- amorphous In21Sn10As5S64: ML-r2SCAN (remark: a learned potential made the glass) static dielectric constant 15.1
- non-crystalline Se0.37Sb0.27As0.27Ge0.09: ML-r2SCAN (remark: a learned potential made the glass) static dielectric constant 20.3
- non-crystalline phosphorus oxynitride (PO1.356N0.763): ML-r2SCAN (remark: a learned potential made the glass) static dielectric constant 5.78
- non-crystalline boron-carbon-nitrogen-hydrogen (23 at.% B, 16 at.% C, 11 at.% N and 50 at.% H, ρ = 2.820 g/cm³): ML-r2SCAN (remark: a learned potential made the glass) static dielectric constant 7.6
- non-crystalline Se0.43Ta0.3In0.15Te0.12: ML-r2SCAN (remark: a learned potential made the glass) static dielectric constant 22.1
- non-crystalline Hf0.75Y0.18Al0.07O1.88: ML-r2SCAN (remark: a learned potential made the glass) static dielectric constant 18.6
- non-crystalline aluminum boron oxynitride (Al0.87B0.13O1.245N0.17): ML-r2SCAN (remark: a learned potential made the glass) static dielectric constant 8.1
- non-crystalline Ge0.51Si0.37Ga0.12O1.94: ML-r2SCAN (remark: a learned potential made the glass) static dielectric constant 5.24
- non-crystalline Ga0.57Ge0.24Zr0.19O1.71: ML-r2SCAN (remark: a learned potential made the glass) static dielectric constant 12.3
- non-crystalline Sc0.59Hf0.41O1.71: ML-r2SCAN (remark: a learned potential made the glass) static dielectric constant 20.1
- non-crystalline Nb0.62La0.23B0.12Zr0.03O2.14: ML-r2SCAN (remark: a learned potential made the glass) static dielectric constant 20.8
- non-crystalline Ti0.84Y0.16O1.92: ML-r2SCAN (remark: a learned potential made the glass) static dielectric constant 29.7